crystal  symmetry  case  functional  remark  VBM depth below vacuum [eV]
AlPr3O6  Cmc21  (110) surface plane  ML-r2SCAN+rVV10  4f levels left out  4.98
RbY5S8  C2/m  (20-1) surface  ML-DFT (r2SCAN)  -  4.95
SnPtS  P213  (100) surface plane  ML-DFT (r2SCAN)  -  5.22
MgSiN2  Pna21  (100) surface plane  ML-r2SCAN+rVV10  -  4.96
NaYZn2Te4  P-3m1  (0001) surface  ML-r2SCAN+rVV10  -  3.00
BeY6I12  Pm  (001) surface plane  ML-r2SCAN+rVV10  -  4.06
V2Fe2O7  Fdd2  (010) surface plane  ML-DFT (r2SCAN)  -  5.13
Li2ScBeTeCl5  P-1  (110) surface  ML-r2SCAN+D4  -  6.16
Zn3Sb2As4  P21/c  (100) surface plane  ML-DFT (r2SCAN)  -  4.70
CuNd3O6  P-1  (1-10) surface plane  ML-r2SCAN+U+rVV10  4f levels left out  5.90
AlScO3  C2/c  (11-1) surface plane  ML-DFT (r2SCAN)  -  6.90
MoScO4  C2/c  (010) surface plane  ML-DFT (r2SCAN)  -  4.90
GaTi2TaO8  Pc  (010) surface  ML-r2SCAN+U  -  7.84
ZnCaSbH  P3m1  (01-11) surface plane  ML-DFT (r2SCAN)  -  4.29
Cs2GeB4S9  C2  (201) surface plane  ML-DFT (r2SCAN)  -  5.12
CaCo2Se3  Imm2  (010) surface  ML-DFT (r2SCAN)  -  5.32
Sc2Mg2O5  Pna21  (110) surface plane  ML-r2SCAN+U+rVV10  -  5.69
K2Sn2S5  C2/c  (110) surface  ML-DFT (r2SCAN)  -  5.31
SnGa4ZnGe3O15  P21/m  (001) surface plane  ML-DFT (r2SCAN)  -  8.05
Ca2Na3Cl7  Cmc21  (100) surface plane  ML-DFT (r2SCAN)  -  7.37
CuGeO3  Pmmn  (001) surface plane  ML-r2SCAN+U+rVV10  -  7.42
Be2ZnAs2  P-3m1  (0001) surface plane  ML-DFT (r2SCAN)  -  4.60
PdGa2Se4  P42/mnm  (211) surface  ML-r2SCAN+rVV10  -  5.76
MgAgPS4  Pna21  (100) surface plane  ML-DFT (r2SCAN)  -  6.18
Mo4Cs5AsO16  P1  (1-10) surface plane  ML-r2SCAN+rVV10  -  5.43
SnPrNa  Pnma  (210) surface plane  ML-DFT (r2SCAN)  4f levels left out  3.59
P5Se8  C2/m  (31-2) surface  ML-r2SCAN+rVV10  -  5.29
Sc4Ge2CO12  Cm  (131) surface plane  ML-DFT (r2SCAN)  -  6.81
ordered Mg0.2Zn0.8Se  P3m1  (11-20) surface plane  ML-DFT (r2SCAN)  -  6.08
KNbB2O6  R-3  (0001) surface plane  ML-DFT (r2SCAN)  -  5.06
MnGdKTe3  Cmcm  (010) surface plane  ML-r2SCAN+rVV10  -  3.54
PbCu2O4  I41/a  (211) surface plane  ML-DFT (r2SCAN)  -  5.73